All results below come from a machine-learned surrogate that estimates what the named method would give; none is a calculation or measurement. Some random noise has been added.

In this work, the binding energy (cost of moving the two defects far apart, all species neutral) for a single Sc interstitial adjacent to a single Te atom replacing O in anatase TiO2 at the ML-predicted HSE06 level is 0.6 eV.
Question: For one vanadium atom in an interstitial position immediately neighbouring Mo substituting for Si in Si2N2O, what is the defect binding energy (pair and separate parts all uncharged, positive means bound) in ML-predicted HSE06? Answer: 5.1 eV.
In the case of a pair of adjacent defects in monoclinic ZrO2 comprising a single Ti atom replacing Zr and vanadium on the Zr sublattice, the binding energy (separated minus paired, all defects neutral) from ML-predicted HSE06 is 0.8 eV.
Based on ML-predicted HSE06, the pair dissociation energy (energy needed to split the neutral pair into isolated neutral defects) for the nearest-neighbour configuration of an extra C atom between lattice sites and one O atom in an interstitial position in zinc-blende BAs is estimated at 1.75 eV.
In the ML-predicted HSE06 description of one Cr atom in an interstitial position as a nearest neighbour of S substituting for O in ZnO (P63mc), the association energy (energy released on pairing, with all species neutral) is 0.4 eV.
ML-predicted HSE06 predicts the pair binding energy for the 1NN complex of one Cr atom in place of a host Zn atom with the P-on-O substitution in ZnO (remark: all defects neutral) to be 2.35 eV.
Note that the ML-predicted HSE06 pairing energy (isolated neutral defects minus neutral pair, positive if bound) for Sb occupying one N site next to the N_i defect in Si3N4 is 1.0 eV.
Q: What is the ML-predicted HSE06 defect-defect binding energy for Ga2O3 (C2/m) with substitutional Se on the O site sitting right next to one P atom in place of a host Ga atom (remark: all defects neutral)? A: -0.9 eV.
Going by ML-predicted HSE06, the pair binding energy (neutral charge states, negative if unbound) for the nearest-neighbour configuration of one H atom in place of a host O atom and one Se atom in place of a host O atom in hexagonal La2O3 should be about 0.25 eV.
If you need the association energy (energy released on pairing, with all species neutral) for interstitial B immediately neighbouring the As_Cd substitutional defect in zinc-blende CdTe, ML-predicted HSE06 gives about 2.21 eV.
The ML-predicted HSE06 functional places the pair binding energy for one Sb atom in place of a host In atom and Sb on the O sublattice side by side in InGaZnO4 (P2/m) (remark: all defects neutral) at 1.62 eV.
The ML-predicted HSE06 data give the pair binding energy for a single Fe atom replacing Si paired with Ga occupying one Si site at nearest-neighbour distance in SiC (P63mc) (remark: all defects neutral) as about 1.1 eV.
The ML-predicted HSE06 value of the defect-pair binding energy (all species neutral, positive for attraction) for Hf occupying one Al site and a single Se atom replacing O side by side in θ-Al2O3 is about -0.4 eV.
Using ML-predicted HSE06, we find that the pair binding energy for a single Na interstitial with one Cl atom in an interstitial position as its nearest neighbour in bulk 2H-WSe2 (remark: all defects neutral) is 1.3 eV.
This section concerns a pair of adjacent defects in C comprising substitutional Y on the C site and substitutional Zn on the C site, whose neutral-pair binding energy (positive when the pair is more stable than its separate neutral parts) in ML-predicted HSE06 is about 3.0 eV.
Using ML-predicted HSE06, we find that the pair binding energy for a single Mo atom replacing Ti as a nearest neighbour of an empty O lattice site in TiO2 (P42/mnm) (remark: all defects neutral) is about 1.2 eV.
For the binding energy (drop in energy from two distant neutral defects to one neutral pair) of an interstitial B atom with Ba substituting for Cd as its nearest neighbour in CdTe, ML-predicted HSE06 yields 0.97 eV.
Our ML-predicted HSE06 estimate of the pair binding energy (energy of the isolated neutral defects minus that of the neutral pair) for the 1NN complex of an empty As lattice site with substitutional Re on the Al site in zinc-blende AlAs is 1.0 eV.
